Estimated by a model fitted to DFT

{"compound": "Ti2AlC(0001) grown on SrMoO4(101)", "method": "ML-r2SCAN+rVV10", "remark": "this method failed a lab check: work of separation", "work of separation [J/m²]": 2.21}
{"compound": "Nb3Sn(111) grown on NiBr2(0001)", "method": "ML-r2SCAN+rVV10", "remark": "this method failed a lab check: work of separation", "work of separation [J/m²]": 0.59}
{"compound": "TiGe2(010) grown on InP(111)B", "method": "ML-r2SCAN+rVV10", "remark": "this method failed a lab check: work of separation", "work of separation [J/m²]": 1.39}
{"compound": "TiW(100) [bcc (100)] grown on PrOCl(001)", "method": "ML-r2SCAN+rVV10", "remark": "this method failed a lab check: work of separation", "work of separation [J/m²]": 0.71}
{"compound": "Cr2AlC(0001) grown on Nb3B2(110)", "method": "ML-r2SCAN+rVV10", "work of separation [J/m²]": 5.24}
{"compound": "AlTi4N3(0001) grown on Mo(111)", "method": "ML-r2SCAN+rVV10", "work of separation [J/m²]": 4.37}
{"compound": "YGe(010) grown on VB(010)", "method": "ML-r2SCAN+rVV10", "work of separation [J/m²]": 3.12}
{"compound": "I4/mcm CoSn2(101) on I-4 ZnGa2S4(100)", "method": "ML-r2SCAN+rVV10", "remark": "this method failed a lab check: work of separation", "work of separation [J/m²]": 0.71}
{"compound": "Pnma YCrO3(110) on P-3m1 La2O3(0001)", "method": "ML-r2SCAN+rVV10", "work of separation [J/m²]": 1.51}
{"compound": "Pnma LaLuO3(001) on Cmc21 BaZnF4(010)", "method": "ML-r2SCAN+rVV10", "work of separation [J/m²]": 1.05}
{"compound": "ZrB12(111) grown on LaZn5(0001)", "method": "ML-r2SCAN+rVV10", "work of separation [J/m²]": 4.28}
{"compound": "P43212 Cu2S(101) on P-4m2 InGaP2(100) [zincblende (110)]", "method": "ML-r2SCAN+rVV10", "work of separation [J/m²]": 0.8}
{"compound": "Ag3Sn(100) grown on TbZn(110)", "method": "ML-r2SCAN+rVV10", "work of separation [J/m²]": 2.02}
{"compound": "C2/m Sr2Ru3O10(100) on Im-3m V(110)", "method": "ML-r2SCAN+rVV10", "work of separation [J/m²]": 4.29}
{"compound": "YAlO3(001) grown on RbTbSe2(10-14)", "method": "ML-r2SCAN+rVV10", "work of separation [J/m²]": 0.94}
{"compound": "Pm-3m LaCd(110) on Pnma SrZnO2(100)", "method": "ML-r2SCAN+rVV10", "remark": "this method failed a lab check: work of separation", "work of separation [J/m²]": 1.72}
{"compound": "HfIr3(100) grown on TiO2(101) [I4_1/amd]", "method": "ML-r2SCAN+rVV10", "remark": "this method failed a lab check: work of separation", "work of separation [J/m²]": 2.06}
{"compound": "PdTe2(0001) grown on ZrTe5(010)", "method": "ML-r2SCAN+rVV10", "work of separation [J/m²]": 0.29}
{"compound": "I4/mmm Y2BiO2(001) on P4/nmm CaHBr(001)", "method": "ML-r2SCAN+rVV10", "remark": "this method failed a lab check: work of separation", "work of separation [J/m²]": 0.47}
{"compound": "Pnnm OsP2(010) on Pca21 HfO2(210)", "method": "ML-r2SCAN+rVV10", "work of separation [J/m²]": 1.28}
{"compound": "Im-3m W(110) on Fm-3m BaO(100)", "method": "ML-r2SCAN+rVV10", "remark": "this method failed a lab check: work of separation", "work of separation [J/m²]": 1.19}
{"compound": "I4/mmm Pt2Si(101) on Cmcm HfTe5(010)", "method": "ML-r2SCAN+rVV10", "work of separation [J/m²]": 0.87}
{"compound": "Pt(100) grown on Ta4N5(001)", "method": "ML-r2SCAN+rVV10", "work of separation [J/m²]": 3.45}
{"compound": "IrO2(110) grown on BaNiO3(10-10)", "method": "ML-r2SCAN+rVV10", "remark": "this method failed a lab check: work of separation", "work of separation [J/m²]": 0.71}